Estimated by a model fitted to DFT

cubic LaRu₂(111) on top of cubic Rh(110) by ML-r²SCAN+rVV10 → work of separation (WoS) 3.7 J m⁻²
rhombohedral KBiS₂(11-20) on top of trigonal BaZnO₂(10-10) by ML-r²SCAN+rVV10 → work of separation (WoS) 0.8 J m⁻²
tetragonal SnF₄(001) on top of cubic MgAl₂O₄(100) by ML-r²SCAN+rVV10 → work of separation (WoS) 2.1 J m⁻²
cubic Cs₂PtCl₆(110) on top of monoclinic La₂SiO₅(100) by ML-r²SCAN+rVV10 → work of separation (WoS) 0.4 J m⁻²
rhombohedral Pt₂Te₃(0001) on top of rhombohedral PtCoO₂(01-12) by ML-r²SCAN+rVV10 → work of separation (WoS) 0.8 J m⁻²
CoAl(110) bonded to ZnF₂(110) by ML-r²SCAN+rVV10 (remark: this method failed a lab check: a work of adhesion's change between two substrates) → interfacial cleavage energy 0.7 J m⁻²
cubic Nb₃Te(100) on top of monoclinic ZrSe₃(001) by ML-r²SCAN+rVV10 (remark: this method failed a lab check: work of separation) → work of separation (WoS) 2.2 J m⁻²
hexagonal MoN(10-10) on top of orthorhombic CrB(010) by ML-r²SCAN+rVV10 → work of separation (WoS) 5.2 J m⁻²
Fm-3m BaF2(110) on R-3 Ba2BiSbO6(11-20) by ML-r²SCAN+rVV10 → work of separation (WoS) 0.6 J m⁻²
trigonal Ta₂C(0001) on top of hexagonal Ba₄Ta₂O₉(0001) by ML-r²SCAN+rVV10 (remark: this method failed a lab check: work of separation) → work of separation (WoS) 0.5 J m⁻²
Fe(110) on ZnF2(100) (rutile structure) by ML-r²SCAN+rVV10 (remark: this method has passed no lab check, and failed one on pairs that react) → interfacial cleavage energy 1.3 J m⁻²
Hf(0001) on TiSi2(111) (C54 structure) by ML-r²SCAN+rVV10 (remark: this method has passed no lab check, and failed one on pairs that react) → interfacial cleavage energy 3.6 J m⁻²
C2/c Nb2O5(100) on Cmc21 Si2N2O(100) by ML-r²SCAN+rVV10 → work of separation (WoS) 3 J m⁻²
trigonal Ta₂C(0001) on top of orthorhombic KCuO₂(010) by ML-r²SCAN+rVV10 (remark: this method failed a lab check: work of separation) → work of separation (WoS) 0.4 J m⁻²
Ir(001) bonded to MoB₂(10−14) by ML-r²SCAN+rVV10 (remark: this method has passed no lab check, and failed one on pairs that react) → interfacial cleavage energy 4.9 J m⁻²
cubic LaSe(100) on top of hexagonal TaGe₂(0001) by ML-r²SCAN+rVV10 → work of separation (WoS) 1.9 J m⁻²
cubic NiAl(110) on top of cubic GaAs(110) by ML-r²SCAN+rVV10 (remark: this method failed a lab check: work of separation) → work of separation (WoS) 1.5 J m⁻²
cubic Al(100) on top of cubic Ca₄Al₆O₁₃(100) by ML-r²SCAN+rVV10 (remark: this method failed a lab check: work of separation) → work of separation (WoS) 0.7 J m⁻²
cubic CoAl₂O₄(111) on top of cubic K₂PdCl₆(111) by ML-r²SCAN+rVV10 → work of separation (WoS) 0.5 J m⁻²
rhombohedral NiS(11-20) on top of rhombohedral Ti₅Al₂C₃(0001) by ML-r²SCAN+rVV10 → work of separation (WoS) 4.3 J m⁻²
tetragonal BaTiO₃(100) on top of orthorhombic PbCl₂(100) by ML-r²SCAN+rVV10 → work of separation (WoS) 0.4 J m⁻²
cubic ZrW₂(111) on top of tetragonal La₂Pd₂O₅(110) by ML-r²SCAN+rVV10 (remark: this method failed a lab check: work of separation) → work of separation (WoS) 4.2 J m⁻²
orthorhombic PdP₂O₆(010) on top of tetragonal SrHCl(001) by ML-r²SCAN+rVV10 → work of separation (WoS) 0.5 J m⁻²
Ir(001) bonded to NaF(110) by ML-r²SCAN+rVV10 (remark: this method failed a lab check: a work of adhesion's change between two substrates) → interfacial cleavage energy 0.7 J m⁻²
tetragonal Ca₄Bi₂O(001) on top of GaSe(0001) [P-6m2] by ML-r²SCAN+rVV10 → work of separation (WoS) 0.3 J m⁻²
P4/mbm Hf3Ge2(100) on Pnma Co2Si(100) by ML-r²SCAN+rVV10 → work of separation (WoS) 5.6 J m⁻²
Pb(001) bonded to baddeleyite-structured ZrO₂(001) by ML-r²SCAN+rVV10 (remark: this method failed a lab check: a work of adhesion's change between two substrates) → interfacial cleavage energy 0.5 J m⁻²
cubic KMgF₃(110) on top of cubic Rb₂S(110) by ML-r²SCAN+rVV10 → work of separation (WoS) 0.6 J m⁻²
orthorhombic Cu₃Ge(100) on top of hexagonal AcCl₃(10-10) by ML-r²SCAN+rVV10 (remark: this method failed a lab check: work of separation) → work of separation (WoS) 0.3 J m⁻²
tetragonal Zr₂Si(001) on top of tetragonal V₅Si₃(100) by ML-r²SCAN+rVV10 → work of separation (WoS) 4.4 J m⁻²
P-3m1 TiSe2(0001) on Cmm2 V2MoO8(010) by ML-r²SCAN+rVV10 (remark: this method failed a lab check: work of separation) → work of separation (WoS) 0.3 J m⁻²
Zr(0001) on SiO2(110) (rutile structure) by ML-r²SCAN+rVV10 (remark: this method failed a lab check: a work of adhesion's change between two substrates) → interfacial cleavage energy 2.3 J m⁻²